Estimates, from a fitted model

For each compound: ML-estimated bulk modulus [GPa]; ML-estimated melting point T_m [K]; ML-estimated Debye characteristic temperature [K]
Ti$_{4.7}$Zr$_{0.3}$Sn$_3$ | 110, 1815, 334
hexagonal Ti$_{0.9}$Mn$_{0.1}$B$_{1.97}$ (P6/mmm) | 240, 3074, 1116
HfCaBa$_2$IF$_9$ | 44, 1224, 241
MgH | 43, 869, 564
Sm$_2$Ga$_4$O$_9$ | 170, 1991, 517
WPb$_2$ZnO$_6$ | 120, 1393, 273
Sb$_2$Te$_{2.92}$Se$_{0.08}$ | 36, 850, 165
PdIn$_2$Sr$_2$O$_6$ | 140, 1826, 378
Mn0.8Co0.2RuP | 190, 1633, 417
I4/mmm EuMo1.92Fe0.08Sb2 | 63, 1614, 221
V$_3$Sr$_2$Te$_5$O$_{18}$ | 50, 1236, 316
hexagonal Tb$_4$SiC$_4$ (P6$_3$mc) | 110, 2114, 384
Mo$_{0.4}$Te$_{0.6}$ | 40, 1268, 153
Nb$_2$N$_3$ | 310, 2187, 633
Nd$_{4.08}$CoAl$_{0.92}$ | 48, 955, 190
InAlTe$_2$ | 25, 1076, 178
FeMn$_2$H$_6$ | 79, 1062, 556
orthorhombic Ta$_{11}$N (Immm) | 210, 2628, 266
YAs$_2$PO$_9$ | 76, 1248, 419
Al$_{12}$La$_{17}$ | 49, 1200, 214
Ti$_3$H$_6$C$_5$NO$_7$ | 26, 731, 369
YbH$_3$ | 56, 997, 347
FeP34O4 | 30, 806, 345
NaSbH6 | 11, 358, 237
orthorhombic K$_2$Cu$_3$O$_{14}$P$_4$ (P2$_1$2$_1$2$_1$) | 42, 1142, 382
Sr$_4$Sb$_6$O$_{19}$ | 100, 1931, 399
AgNiBAs$_2$O$_{11}$ | 35, 826, 310
KF3 | 18, 412, 228
FeBi$_2$Se$_4$ | 35, 980, 161
Mn$_{0.996}$Cr$_{0.003}$Zn$_{0.001}$HfO$_3$ | 170, 2145, 442
Eu2MnSb2 | 37, 1439, 196
La$_2$Cs$_3$P$_3$S$_9$ | 21, 1176, 180